Estimated by a model fitted to DFT

| Crystal | Theory | Remark | Work of separation [J/m²] |
|---|---|---|---|
| cubic Pt (110) on orthorhombic ZnO$_{2}$H$_{2}$ (001) | estimated r2SCAN+rVV10 | this method failed a lab check: work of separation | 1.3 |
| cubic Pt (111) on orthorhombic ZrGe$_{2}$ (021) | estimated r2SCAN+rVV10 | - | 3.8 |
| Ti (0001) on top of Sn-ended Ti$_{2}$SnC (0001) | estimated r2SCAN+rVV10 | this method has passed no lab check, and failed one on pairs that react | 3.6 |
| Fm-3m Pt(100) on P63/mmc CaIn2P2(0001) | estimated r2SCAN+rVV10 | this method failed a lab check: work of separation | 3.3 |
| cubic Ta (110) on hexagonal NbAu$_{2}$ (10$\bar{1}$0) | estimated r2SCAN+rVV10 | - | 5.1 |
| hexagonal SrPd$_{5}$ (0001) on monoclinic Ir$_{4}$Si$_{5}$ (001) | estimated r2SCAN+rVV10 | - | 4.5 |
| monoclinic TaS$_{3}$ (10$\bar{2}$) on cubic V$_{3}$Sb (110) | estimated r2SCAN+rVV10 | - | 3.7 |
| monoclinic SnNb$_{2}$O$_{6}$ (001) on trigonal SrMg$_{2}$Bi$_{2}$ (10$\bar{1}$1) | estimated r2SCAN+rVV10 | - | 1.2 |
| P6/mmm ThNi2(0001) on I4/mcm CuAl2(110) | estimated r2SCAN+rVV10 | - | 4.2 |
| Pm-3n Mo3Ga(110) on P63/mmc Ru(0001) | estimated r2SCAN+rVV10 | - | 5.1 |
| cubic ScAl$_{3}$ (100) on orthorhombic Y$_{3}$Ge$_{5}$ (011) | estimated r2SCAN+rVV10 | - | 2.2 |
| Fm-3m LaH2(111) on Pnma Fe3C(110) | estimated r2SCAN+rVV10 | - | 1.8 |
| P63/mmc MoS2(0001) on Pnma YScO3(001) | estimated r2SCAN+rVV10 | - | 0.5 |
| P6/mmm TaB2(10-11) on Cmcm ScGe2(010) | estimated r2SCAN+rVV10 | - | 2.3 |
| hexagonal Hf$_{2}$S (0001) on tetragonal Zr$_{3}$Te (100) | estimated r2SCAN+rVV10 | - | 3 |
| I4/mcm Hf2Ge(211) on P-3m1 CaZn2As2(0001) | estimated r2SCAN+rVV10 | this method failed a lab check: work of separation | 1.8 |